Machine-learning estimates for real and hypothetical materials:

an ML model of a dielectric-dependent hybrid with spin–orbit coupling gives the YxBi1−xGaO3 (x = 0.5)/YxBi1−xScO3 (x = 0.5) interface, (001) orientation, at the in-plane lattice constant of SrSnO3 (remark: this method failed a lab check) a conduction band discontinuity ΔE_c (positive if higher in Y0.5Bi0.5ScO3) of 0.1 eV.
ML-r²SCAN gives the (0 2 1) surface plane of Y5RuPt2 (Pbam, orthorhombic) a surface energy of 1.1 J/m^2.